Surrogate-model predictions

Within estimated r2SCAN+rVV10, cubic Nb3Al2C (100) covered by cubic YbHg (100) is found to have a work of separation of 2.64 J/m². Cu3Au-type HfIr3 (111) covered by hexagonal WC (10-10) was studied in estimated r2SCAN+rVV10, where its work of separation equals 5.08 J/m². Hf(0001) on PdSi(011) (MnP structure) was studied in estimated r2SCAN+rVV10 (remark: this method has passed no lab check, and failed one on pairs that react), where its work of separation equals 3.72 J/m². P42/ncm AuBr(001) on P42/mbc PdSe(001) was studied in estimated r2SCAN+rVV10, where its work of separation equals 0.44 J/m². Within estimated r2SCAN+rVV10, face-centered cubic Al (100) covered by cubic YZn (110) is found to have a work of separation of 2.32 J/m². tetragonal Fe2B (101) covered by NaCl-type ThP (100) was studied in estimated r2SCAN+rVV10, where its work of separation equals 2.69 J/m². P42/mnm CoGa3(100) on Fm-3m Au(100) was studied in estimated r2SCAN+rVV10, where its work of separation equals 2.45 J/m². hexagonal ZrNi3 (10-10) covered by orthorhombic Ni3B (001) was studied in estimated r2SCAN+rVV10, where its work of separation equals 4.45 J/m².